Estimated by a model fitted to DFT

Formula & Symmetry & System & Theory & Remark & Result \\
\hline
beta-Si3N4 & P63/m & complex of a single C interstitial and an extra H atom between lattice sites at nearest-neighbour separation & ML-HSE06 & shallow levels aren't counted & ε(+3/+2) referenced to the valence band edge 0.12 eV \\
cubic Sc2O3 & - & complex of silver replacing a scandium atom and zirconium on the scandium site & estimated HSE06 & shallow levels aren't counted & energy of the +2/+1 transition above the valence band top 0.32 eV \\
wurtzite AlN & - & Al vacancy paired with Cl occupying one N site at nearest-neighbour distance & surrogate HSE06 & shallow levels aren't counted & 0/-1 ionization level above the VBM 2.61 eV \\
rhombohedral LaAlO3 & - & substitutional C on the La site and Sn occupying one La site side by side & ML-predicted HSE06 & shallow levels aren't counted & thermodynamic charge transition level (-4/-5) from the valence band 5.18 eV \\
monoclinic HfO2 & P21/c & single Mo atom replacing Hf and the Li_Hf substitutional defect on neighbouring sites & ML-estimated HSE06 & shallow levels aren't counted & (-3/-4) level measured from the valence band maximum 5.28 eV \\
cubic GaP & - & nearest-neighbor pair of In on the Ga site and F at a P site & ML-estimated HSE06 & shallow levels aren't counted & +1/0 charge-state transition energy above the VBM 0.96 eV \\
anatase TiO2 & I41/amd & Se-on-O substitution with Ni substituting for Ti as its nearest neighbour & ML-predicted HSE06 & shallow levels aren't counted & transition level above valence band (+6/+4) 1.12 eV \\
4H-SiC & - & Al_Si-Al_Si complex & ML-HSE06 & shallow levels aren't counted & ε(-1/-2) − E_V 0.83 eV \\
hexagonal La2O3 & - & Re substituting for La beside Ge substituting for La & surrogate HSE06 & shallow levels aren't counted & (-3/-4) level measured from the valence band maximum 4.88 eV \\
CuAu-I ordered InGaAs2 & P-4m2 & first-neighbour pair formed by the P-on-As substitution and the Fe-on-In substitution, an ordered alloy & ML-estimated HSE06 & shallow levels aren't counted & thermodynamic 0/-1 level above the valence band 0.39 eV \\
bixbyite Y2O3 & - & 1NN complex of interstitial Mn with the Cu interstitial & ML-HSE06 & shallow levels aren't counted & transition level for -1/-2 relative to the VBM 5.39 eV \\
cubic CdTe & - & Ge_Cd-Sn_Cd complex & ML-predicted HSE06 & shallow levels aren't counted & thermodynamic +4/+2 level above the valence band 0.26 eV \\